A fitted model's guesses for possibly hypothetical materials (not first-principles results)

Task: estimate the ML-r²SCAN+rVV10 result for LaB6 (111) (Pm-3m) on top of Mo2N (101) (I41/amd), fit 4 (remark: this method failed a lab check).
Answer: work of separation 3.2 J/m²